Estimates for ideal, clean interfaces

estimated r2SCAN+rVV10 gives hexagonal Ti2AlC(0001)/rhombohedral NaYS2(10-14) (remark: this method failed a lab check: work of separation) a work of separation W_sep of 1.64 J/m².
estimated r2SCAN+rVV10 predicts that hexagonal TiB2(10-11)/body-centered tetragonal In(001) has a work of separation W_sep of 1.78 J/m².
estimated r2SCAN+rVV10 predicts that cubic BeSe(110)/monoclinic InTaO4(110) has a work of separation W_sep of 1.65 J/m².
estimated r2SCAN+rVV10 gives tetragonal CoGa3(111)/β-Mo2N(100) a work of separation W_sep of 2.88 J/m².
estimated r2SCAN+rVV10 predicts that cubic V3Si(100)/cubic Rb2S(111) (remark: this method failed a lab check: work of separation) has a work of separation W_sep of 0.97 J/m².
estimated r2SCAN+rVV10 predicts that a film of Au(111) on RhSi(110) (remark: this method has passed no lab check, and failed one on pairs that react) has a work of separation W_sep of 2.5 J/m².
estimated r2SCAN+rVV10 gives cubic V3Sn(110)/cubic CoAl(110) a work of separation W_sep of 4.64 J/m².
estimated r2SCAN+rVV10 predicts that Fdd2 Ba3P4(100) on P-3m1 SrMg2N2(0001) has a work of separation W_sep of 0.91 J/m².
estimated r2SCAN+rVV10 predicts that tetragonal BaSrTi2O6(110) [perovskite (100)]/cubic CsPbCl3(100) has a work of separation W_sep of 1.17 J/m².
estimated r2SCAN+rVV10 predicts that P63/mmc Hf2S(10-12) on Pmmn Cu3Sn(001) has a work of separation W_sep of 2.92 J/m².
estimated r2SCAN+rVV10 predicts that orthorhombic GdAlO3(001)/pyrochlore Lu2Sn2O7(110) has a work of separation W_sep of 1.43 J/m².
estimated r2SCAN+rVV10 gives P63/mmc ZrNi3(0001) on Pm-3m RbCaF3(100) (remark: this method failed a lab check: work of separation) a work of separation W_sep of 1.07 J/m².
estimated r2SCAN+rVV10 gives cubic NbO(110)/cubic Ba3SnO(100) a work of separation W_sep of 1.33 J/m².
estimated r2SCAN+rVV10 predicts that hexagonal Sr(0001)/cubic RbCaF3(100) (remark: this method failed a lab check: work of separation) has a work of separation W_sep of 0.34 J/m².
estimated r2SCAN+rVV10 predicts that tetragonal AgGaS2(101)/orthorhombic Sr2Ta2O7(010) has a work of separation W_sep of 0.48 J/m².
estimated r2SCAN+rVV10 gives Pm-3m MgAu(110) on I4/mmm OsAl2(110) (remark: this method failed a lab check: work of separation) a work of separation W_sep of 2.56 J/m².
estimated r2SCAN+rVV10 gives fcc Au(111)/orthorhombic ScGe2(001) a work of separation W_sep of 2.19 J/m².
estimated r2SCAN+rVV10 gives a film of Mo(110) on C49-structured TiSi2(010) (remark: this method has passed no lab check, and failed one on pairs that react) a work of separation W_sep of 4.37 J/m².
estimated r2SCAN+rVV10 predicts that tetragonal Ti2N(210)/L10 MnPt(110) has a work of separation W_sep of 3.71 J/m².
estimated r2SCAN+rVV10 gives zinc-blende ZnTe(100)/tetragonal PbClF(001) a work of separation W_sep of 0.23 J/m².
estimated r2SCAN+rVV10 gives pyroxene-type BiGaO3(010)/monoclinic Nb2O5(100) a work of separation W_sep of 0.42 J/m².
estimated r2SCAN+rVV10 predicts that orthorhombic Ti6Ge5(110)/bcc Nb(100) has a work of separation W_sep of 4.15 J/m².
estimated r2SCAN+rVV10 gives P63/mmc LiO(11-20) on Pm-3m CsBr(110) a work of separation W_sep of 0.71 J/m².
estimated r2SCAN+rVV10 gives orthorhombic YSi(001)/hexagonal YGa2(10-11) a work of separation W_sep of 2.51 J/m².